Read every value below as a machine-learned estimate of what the stated method would give, not as a calculation or measurement. Some random noise has been added.

The table lists the ML-HSE06 binding energy for Ag at an interstitial site with the S_Ge substitutional defect as its nearest neighbour in Ge (remark: all defects neutral) as 1.16 eV.
If you need the neutral-pair binding energy (positive when the pair is more stable than its separate neutral parts) for the nearest-neighbour pair of an extra Na atom between lattice sites and P at a site normally held by Si in SiGe, ordered as zinc blende (the real alloy is random), ML-HSE06 gives about 0.56 eV.
The table lists the ML-HSE06 defect-defect binding energy for a complex of O occupying one Ge site and Y occupying one Si site at nearest-neighbour separation in SiGe, ordered as zinc blende (the real alloy is random) (remark: all defects neutral) as 3.6 eV.
At the ML-r2SCAN level, the segregation energy for the Al interstitial at the boundary between Si(001) and a film of amorphous Al2Mg2O5 (remark: an idealized interface; a learned potential made the glass) is -2.3 eV.
Within ML-HSE06, the binding energy (drop in energy from two distant neutral defects to one neutral pair) for the nearest-neighbour configuration of an extra Sc atom between lattice sites and the Mg-on-Ga substitution in zinc-blende GaSb comes to 1.7 eV.
If you need the relaxed film-substrate work of separation for Rh(111) on Si-ended X1 oxyorthosilicate-type La2SiO5(010) with F impurities at 1.3e15 cm⁻² where the two meet (remark: this method failed a lab check: a work of adhesion's change between two substrates), ML-r2SCAN+rVV10 gives 1.4 J/m².
ML-r2SCAN solute segregation energy (energy with the dopant at its preferred interface site less that with it in the semiconductor) for one Pt atom in an interstitial position at an interface site in the Sr5Ge3/SiGe(001) stack (remark: an idealized interface): -2.5 eV.
With the ML-r2SCAN functional, the best-site segregation energy for an interstitial Cl atom at the buried interface of Ca5Si3 (relaxed from COD 1525743)-covered Ge(111) (remark: an idealized interface) works out to about -6.2 eV.
Within the ML-r2SCAN approximation, the segregation energy (energy change on moving the dopant from inside the semiconductor to its most stable interface site) for YPt2 on Si(110) with the P_Si substitutional defect at the interface (remark: an idealized interface) takes the value -1.0 eV.
System: substitutional Na on the Ge site and a single C interstitial side by side in germanium; functional: ML-HSE06; complex binding energy (sum of the two neutral formation energies minus that of the neutral pair): 2.7 eV.
For a system consisting of Au(001) deposited over 8.3 atoms/nm² of B on Si-ended FeSi-type CoSi(111) (remark: this method has passed no lab check, and failed one on pairs that react), the ML-r2SCAN+rVV10 relaxed adhesion energy (work per area to split the interface, minimized over which surface keeps the impurity) is 2.40 J/m².
If you need the relaxed work of separation for a layer of Sn(100) on a substrate of RuSi(110) (caesium chloride structure) with 7.0e14 Si atoms per square centimetre sandwiched between them (remark: this method has passed no lab check, and failed one on pairs that react), ML-r2SCAN+rVV10 gives 1.57 J/m².
Applied to rock-salt MgO with substitutional Sb on the Mg site sitting right next to one Zn atom in place of a host Mg atom, ML-HSE06 gives the neutral-pair binding energy as about 1.1 eV.
The ML-r2SCAN+rVV10 functional places the relaxed adhesion energy (work per area to split the interface, minimized over which surface keeps the impurity) for Mo(110) on thortveitite-type Y2Si2O7(110) with B at a coverage of 2/3 ML where the two meet (remark: this method failed a lab check: a work of adhesion's change between two substrates) at about 1.2 J/m².
The pair binding strength (energy by which the neutral pair lies below its separate neutral constituents) that ML-HSE06 assigns to a single Si atom replacing Se with Cl occupying one Se site as its nearest neighbour in monolayer MoSe2 is about 1.5 eV.
Modelling Se on a host lattice site at the Si(110) face beneath a layer of FeB4 (relaxed from COD 1512396) (remark: an idealized interface) with ML-r2SCAN, one finds that the dopant segregation energy (positive if the dopant prefers the semiconductor interior to every interface site) is -1.85 eV.
